# Predictions of a model fitted to DFT for possibly hypothetical materials (not simulated directly)

Calculations on C16H36Ag2In4O5 (C2) with ML-r²SCAN+rVV10 yield a linear pressure coefficient of E_g of 22 meV/GPa.
Calculations on monoclinic PrY5N6 (C2/m, #12) with ML-DFT-r2SCAN (remark: 4f levels left out) yield a linear pressure coefficient of E_g of -12 meV/GPa.
With ML-r²SCAN+U, we obtain for triclinic Sr2Bi2(PO4)3F2 (P-1, #2) a linear pressure coefficient of E_g of 5 meV/GPa.
With ML-r²SCAN+rVV10, we obtain for MgBeSi2P4 (I-4) a linear pressure coefficient of E_g of -26 meV/GPa.
With ML-DFT-r2SCAN, we obtain for orthorhombic Ba4Cu2Bi2O9 (Fmmm, #69) a linear pressure coefficient of E_g of -8 meV/GPa.
With ML-r²SCAN+rVV10, we obtain for TaSe2Cl2 (P-1) a linear pressure coefficient of E_g of -77 meV/GPa.
Calculations on tetragonal Li2InAlSe4 (I-42m, #121) with ML-DFT-r2SCAN yield a linear pressure coefficient of E_g of 77 meV/GPa.
With ML-r²SCAN+U, we obtain for orthorhombic Fe4Te3HO12 (Pnma, #62) a linear pressure coefficient of E_g of -12 meV/GPa.
Calculations on LiV3O3F7 (P1) with ML-r²SCAN+U yield a linear pressure coefficient of E_g of -16 meV/GPa.
With ML-r²SCAN+rVV10, we obtain for monoclinic KPrGeSe4 (P2_1, #4) (remark: 4f levels left out) a linear pressure coefficient of E_g of -84 meV/GPa.
With ML-DFT-r2SCAN, we obtain for monoclinic Na2Si3Te3O16 (C2, #5) a linear pressure coefficient of E_g of 70 meV/GPa.
With ML-DFT-r2SCAN, we obtain for C12H8CoN8 (P-1) a linear pressure coefficient of E_g of -19 meV/GPa.